ML-r2SCAN + spin-orbit coupling gives Cs2SCl4 (space group I4/mmm) a SOC-corrected r2SCAN band gap of 2.61 eV. ML-r2SCAN + spin-orbit coupling gives LuNa$_{3}$P$_{2}$ (space group Ibam) a SOC-corrected r2SCAN band gap of 1.69 eV.